- Be2Li2AsP in P4/nmm: ML-r2SCAN and r2SCAN+rVV10 electronic contribution to the dielectric constant 7.90
- Tc3Ca2O8 in C2/m: ML-r2SCAN electronic contribution to the dielectric constant 5.38
- GaLiSeS in Cc: ML-HSE06 electronic contribution to the dielectric constant 4.84
- Bi10Ga2BeZn5O24 in C2: ML-r2SCAN electronic part of the relative permittivity at the r²SCAN level 5.15
- CdAg2SiTe2S2 in P3121: ML-HSE06 electronic contribution to the dielectric constant 6.94
- CuPS in Pca21: ML-r2SCAN and r2SCAN+rVV10 electronic contribution to the dielectric constant 12.4
- Ge2ON2 in Pnnm: ML-HSE06 electronic contribution to the dielectric constant 3.63
- Cr4InAuS8 in F-43m: ML-r2SCAN electronic contribution to the dielectric constant 10.0
- strontium tungstate (SrWO4) in I41/a: ML-HSE06 electronic contribution to the dielectric constant 3.22
- nickel(II) sulfate (NiSO4) in Pnma: ML-r2SCAN electronic contribution to the dielectric constant 3.21
- Rb2SiS3 in P-1: ML-r2SCAN and r2SCAN+rVV10 electronic contribution to the dielectric constant 3.30
- Ba10V6O24S in I41md: ML-r2SCAN electronic contribution to the dielectric constant 3.72